Rough figures, taken from calculations and perturbed at random.

The value we adopt for the approximate r2SCAN meta-GGA grain boundary segregation energy per defect of the Cu Σ17(410) GB with interstitial C at site 2 and substitutional C at the large-volume site is -0.79 eV.
We consider F as an interstitial at the interface of GaAs on Ge(001) (1.55×10¹⁴ per cm²), for which the approximate r2SCAN meta-GGA energy change on moving the impurity from bulk germanium to the interface is -0.6 eV.
When diffusion of W-site Nb via W vacancies in bcc tungsten (Im$\bar{3}$m) is treated with approximate r2SCAN meta-GGA, the solute–vacancy pair binding energy (negative = repulsive) is about -0.04 eV.
For reference, the approximate HSE06 hybrid DFT binding energy of the complex (energy cost of separating the pair) for neutral pair from neutral constituents for a N self-interstitial next to interstitial H in wurtzite aluminum nitride is about 3.40 eV.
Estimated E(+1/+2) - E$_{VBM}$ for interstitial H next to a Nb-on-Zr substitution in monoclinic zirconia (P2$_1$/c) (approximate PBE0): about 4.09 eV.
For a system consisting of Se in place of Ge or Si at the interface of Ge on Si(110) (1.59×10¹⁴ per cm²), the approximate HSE06 hybrid DFT energy change on moving the impurity from bulk silicon to the interface is -0.15 eV.
Modelling a-Si$_{0.8}$Al$_{0.2}$N$_{1.27}$/gallium nitride (remark: a learned potential made the glass; this method failed a lab check: barrier for electrons) with approximate r²SCAN with hybrid band edges, one finds that the conduction band offset (Si$_{0.8}$Al$_{0.2}$N$_{1.27}$ relative to GaN) is about 2.2 eV.
The approximate r2SCAN meta-GGA result for the migration energy (E$_m$) for three-dimensional transport of Zr$_\text{i}$ diffusion in diamond-cubic silicon (Fd$\bar{3}$m, singly positive, unpaired electrons: 3) (remark: If the spin changes on the way, to 1 unpaired electrons, the barrier in r2SCAN could be as low as 2.15 eV; If the spin changes on the way, to 1 unpaired electrons, the barrier in HSE06 could be as low as 2.20 eV) is about 2.76 eV.
Our approximate HSE06 hybrid DFT estimate of the energy change on moving the impurity from bulk germanium to the interface for Zn substituting for Ge at the interface between GaAs and the Ge(001) substrate (sheet concentration of 1.55×10¹⁴ atoms/cm²) is -0.7 eV.
The binding energy of the complex (energy cost of separating the pair) for Sr$_\text{Hf}^{-2}$ + Y$_\text{Hf}^{-1}$ ⇌ (Sr$_\text{Hf}$-Y$_\text{Hf}$)$^{-3}$ for Sr on Hf's site next to Y on Hf's site in HfZrO4 (Pc, an ordered alloy), according to approximate r2SCAN meta-GGA, is about -0.5 eV.
At the approximate HSE06 hybrid DFT level, the migration energy (E$_m$) for three-dimensional transport for Li$_\text{i}$ diffusion in zinc-blende ZnS (F$\bar{4}$3m, singly positive) is about 0.35 eV.
The approximate r²SCAN+rVV10 with HSE06 band edges value of the conduction-band offset (MoSeS minus WTeS) for a bilayer with molybdenum sulfide selenide on top of WTeS is 0.02 eV.
This section concerns Cmcm ZrSi2(010) on P-3m1 TiSe2(0001), whose work of separation in approximate r²SCAN+rVV10 is about 1.41 J/m².
